Machine-learning estimates, not calculations

Crystal; Functional; Remark; Result
cubic TmAu(100) grown on SiO2(001) [I-42d]; estimated r2SCAN+rVV10; this method failed a lab check: work of separation; interface separation energy 3.13 J/m2
Sr(111) on C-ended Ti3AlC(111) (antiperovskite structure); estimated r2SCAN+rVV10; this method has passed no lab check, and failed one on pairs that react; work of interfacial separation per unit area 2.16 J/m2
Pm-3m PdCu3(110) on P-31m Ta2N(10-10); estimated r2SCAN+rVV10; -; interface separation energy 3.57 J/m2
orthorhombic NdScO3(101) grown on cubic BaSnO3(100); estimated r2SCAN+rVV10; -; interface separation energy 2.59 J/m2
cubic Al(110) grown on cubic Ca3BiN(110); estimated r2SCAN+rVV10; this method failed a lab check: work of separation; interface separation energy 1.66 J/m2
hexagonal NiSb(10-11) grown on cubic PdAs2(100); estimated r2SCAN+rVV10; -; interface separation energy 1.97 J/m2
hexagonal Hf5Ge3(10-10) grown on orthorhombic RuSb2(110); estimated r2SCAN+rVV10; this method failed a lab check: work of separation; interface separation energy 2.67 J/m2
Au(001)/PtSi(210) interface; estimated r2SCAN+rVV10; this method has passed no lab check, and failed one on pairs that react; work of interfacial separation per unit area 2.34 J/m2
tetragonal V5Si3(101) grown on hexagonal GaN(10-10); estimated r2SCAN+rVV10; this method failed a lab check: work of separation; interface separation energy 2.91 J/m2
Cu(001)/C-terminated Ti3AlC(001) interface; estimated r2SCAN+rVV10; this method has passed no lab check, and failed one on pairs that react; work of interfacial separation per unit area 2.87 J/m2
Fm-3m Ba2MgWO6(100) on Pm-3m RbGeI3(100); estimated r2SCAN+rVV10; -; interface separation energy 0.78 J/m2
cubic CoO(100) grown on cubic GaSb(110); estimated r2SCAN+rVV10; -; interface separation energy 0.58 J/m2
hexagonal Co(10-10) grown on tetragonal Bi2O2Se(112); estimated r2SCAN+rVV10; this method failed a lab check: work of separation; interface separation energy 1.57 J/m2
TaN(11-20) [P-62m] grown on hexagonal Ta4AlC3(0001); estimated r2SCAN+rVV10; -; interface separation energy 4.38 J/m2
cubic Li2Te(110) grown on orthorhombic Sb2S3(100); estimated r2SCAN+rVV10; -; interface separation energy 0.29 J/m2
orthorhombic Co2Si(101) grown on orthorhombic PtSi(101); estimated r2SCAN+rVV10; -; interface separation energy 4.17 J/m2
Rh(001)/Nb2C(01−11) interface; estimated r2SCAN+rVV10; this method has passed no lab check, and failed one on pairs that react; work of interfacial separation per unit area 4.9 J/m2
trigonal Te(10-10) grown on cubic HfO2(110); estimated r2SCAN+rVV10; -; interface separation energy 0.47 J/m2
tetragonal Mo2B(101) grown on hexagonal NiSb(10-10); estimated r2SCAN+rVV10; -; interface separation energy 2.77 J/m2
orthorhombic Ca2SiO4(010) grown on monoclinic Cu2SiS3(010); estimated r2SCAN+rVV10; -; interface separation energy 1.15 J/m2
Ag(001) on CoSi2(110) (fluorite structure); estimated r2SCAN+rVV10; this method has passed no lab check, and failed one on pairs that react; work of interfacial separation per unit area 2.28 J/m2
cubic VFeSb(100) grown on cubic CaS(100); estimated r2SCAN+rVV10; -; interface separation energy 1.34 J/m2
cubic CoSi(110) grown on cubic Mo3Si(110); estimated r2SCAN+rVV10; -; interface separation energy 4.76 J/m2
RuAl(110)/PbO(001) interface; estimated r2SCAN+rVV10; this method failed a lab check: a work of adhesion's change between two substrates; work of interfacial separation per unit area 0.95 J/m2
cubic SrMg(100) grown on cubic Co(111); estimated r2SCAN+rVV10; -; interface separation energy 2.46 J/m2
orthorhombic Hf3AlN(010) grown on tetragonal NbRu(111); estimated r2SCAN+rVV10; -; interface separation energy 4.56 J/m2
Pm-3m BaZrO3(100) on Fm-3m K2PtCl6(100); estimated r2SCAN+rVV10; -; interface separation energy 0.42 J/m2
tetragonal MnPt(110) grown on trigonal MgO2H2(0001); estimated r2SCAN+rVV10; this method failed a lab check: work of separation; interface separation energy 0.45 J/m2
rhombohedral Bi3Se4(0001) grown on cubic Sc3InN(100); estimated r2SCAN+rVV10; -; interface separation energy 2.67 J/m2
TiAl(101)/BaO(110) interface; estimated r2SCAN+rVV10; this method failed a lab check: a work of adhesion's change between two substrates; work of interfacial separation per unit area 1.52 J/m2
tetragonal WSi2(001) grown on rhombohedral Ni3C(10-14); estimated r2SCAN+rVV10; -; interface separation energy 4.89 J/m2
La(001)/baddeleyite-structured HfO2(111) interface; estimated r2SCAN+rVV10; this method failed a lab check: a work of adhesion's change between two substrates; work of interfacial separation per unit area 1.4 J/m2